Estimates for ideal, clean interfaces

P6₃/mmc Ti₂AlN (0001)/P6₃/mmc Cd (101̄1) junction; surrogate r2SCAN+rVV10; interfacial work of separation: 3.1 J/m2
P-62m TaN(10-10) on Pm-3m Ba3SnO(111); surrogate r2SCAN+rVV10; interfacial work of separation: 2.3 J/m2
I4/mmm NbGa₃ (101)/P6̄m2 ZrTe (101̄0) junction; surrogate r2SCAN+rVV10; interfacial work of separation: 1 J/m2
R3̄m KLaTe₂ (0001)/I222 Ag₂BaSnS₄ (010) junction; surrogate r2SCAN+rVV10; interfacial work of separation: 0.3 J/m2
P63/mmc Ti3Al(0001) on I41/amd Sn(100); surrogate r2SCAN+rVV10; interfacial work of separation: 2.7 J/m2
R3̄c Ni₃C (101̄4)/P6₃/mmc Zn (101̄0) junction; surrogate r2SCAN+rVV10; interfacial work of separation: 3.6 J/m2
P6/mmm NbAu₂ (101̄1)/Fd3̄m LuIr₂ (100) junction; surrogate r2SCAN+rVV10; interfacial work of separation: 3.7 J/m2
Fm3̄m Co (110)/Pbam Pb₃O₄ (110) junction; surrogate r2SCAN+rVV10 (remark: this method failed a lab check: work of separation); interfacial work of separation: 2 J/m2
P6̄m2 MoC (112̄0)/R32 Ni₃S₂ (101̄1) junction; surrogate r2SCAN+rVV10; interfacial work of separation: 2.7 J/m2
Sn(100) on IrSi(011) (MnP structure); surrogate r2SCAN+rVV10 (remark: this method has passed no lab check, and failed one on pairs that react); interfacial work of separation: 1.8 J/m2
I4/mmm TiAl₃ (001)/P4/nmm BaHI (001) junction; surrogate r2SCAN+rVV10 (remark: this method failed a lab check: work of separation); interfacial work of separation: 0.5 J/m2
R3̄m SrSn₂As₂ (0001)/Pm3̄m ZrRu (110) junction; surrogate r2SCAN+rVV10; interfacial work of separation: 1.9 J/m2
Fd3̄m LaPt₂ (100)/P6₃/mmc Zr (0001) junction; surrogate r2SCAN+rVV10; interfacial work of separation: 3.6 J/m2
Pm3̄m NiAl (110)/R3̄m Bi₂Se₃ (0001) junction; surrogate r2SCAN+rVV10 (remark: this method failed a lab check: work of separation); interfacial work of separation: 0.7 J/m2
P63mc InN(10-10) on Pnnm RuP2(010); surrogate r2SCAN+rVV10; interfacial work of separation: 2 J/m2
Im3̄m Cs (110)/Pnma Co₂Si (101) junction; surrogate r2SCAN+rVV10; interfacial work of separation: 1.1 J/m2
Cmcm Hf₃AlN (001)/Pa3̄ CuS₂ (110) junction; surrogate r2SCAN+rVV10; interfacial work of separation: 4.4 J/m2
Pm3̄m SrTl (100)/Pm3̄m PdCu₃ (110) junction; surrogate r2SCAN+rVV10; interfacial work of separation: 2.5 J/m2
P2₁/m TiS₃ (001)/F4̄3m CdSe (110) junction; surrogate r2SCAN+rVV10; interfacial work of separation: 0.2 J/m2
R3̄ CaSnO₃ (011̄2)/F4̄3m CdS (110) junction; surrogate r2SCAN+rVV10; interfacial work of separation: 0.7 J/m2
P2₁2₁2 Pd₇Se₄ (010)/Pnma BaI₂ (101) junction; surrogate r2SCAN+rVV10 (remark: this method failed a lab check: work of separation); interfacial work of separation: 0.8 J/m2
Pm3̄m YbHg (110)/Pm3̄m VIr₃ (100) junction; surrogate r2SCAN+rVV10; interfacial work of separation: 3.4 J/m2
Pm3̄m LaZn (110)/Pm3̄m LaAlO₃ (110) junction; surrogate r2SCAN+rVV10 (remark: this method failed a lab check: work of separation); interfacial work of separation: 2.2 J/m2
P6₃/mmc Os (101̄1)/Pnma Pd₃B (110) junction; surrogate r2SCAN+rVV10; interfacial work of separation: 4.6 J/m2